Values estimated by a neural network for materials that may not exist:

| Formula | Functional | Unrelaxed work of adhesion [J m-2] |
|---|---|---|
| monolayer Sb2Te3 on As(01-12) | ML-r2SCAN+rVV10 | 0.35 |
| SnS<sub>2</sub> monolayer contacted by TaN(110) | ML-r2SCAN+rVV10 | 6.62 |
| arsenene monolayer contacted by VN(100) | ML-r2SCAN+rVV10 | 0.66 |
| GaS monolayer contacted by Pb(110) | ML-r2SCAN+rVV10 | 0.28 |
| InSe monolayer contacted by ZrC(100) | ML-r2SCAN+rVV10 | 0.48 |
| PdSe<sub>2</sub> monolayer contacted by Ti(0001) | ML-r2SCAN+rVV10 | 5.81 |
| ZrS<sub>2</sub> monolayer contacted by ZrSiTe | ML-r2SCAN+rVV10 | 0.26 |
| HfSe<sub>2</sub> monolayer contacted by Ir(100) | ML-r2SCAN+rVV10 | 1.54 |
| PtTe<sub>2</sub> monolayer contacted by V(110) | ML-r2SCAN+rVV10 | 2.19 |
| BiOI monolayer contacted by Rh(110) | ML-r2SCAN+rVV10 | 1.05 |
| antimonene monolayer contacted by HfTe<sub>2</sub> | ML-r2SCAN+rVV10 | 0.22 |
| antimonene monolayer contacted by NbN(100) | ML-r2SCAN+rVV10 | 1.39 |
| Bi<sub>2</sub>Te<sub>3</sub> monolayer contacted by HfN(100) | ML-r2SCAN+rVV10 | 1.39 |
| ZrNCl monolayer contacted by W(100) | ML-r2SCAN+rVV10 | 1.16 |
| monolayer Bi2Te3 on Cd(10-10) | ML-r2SCAN+rVV10 | 0.44 |
| h-BN monolayer contacted by Ti<sub>3</sub>C<sub>2</sub>Cl<sub>2</sub> | ML-r2SCAN+rVV10 | 0.26 |